Surrogate-model predictions for materials that may not exist.

We ran ML-r2SCAN on CdAu2Al2 (P-1) and found that its intraband plasma frequency is 5.88 eV.

When Ba2AuTiO6 (Fm-3m, cubic) is calculated with ML-r2SCAN, the intraband plasma frequency is 2.62 eV.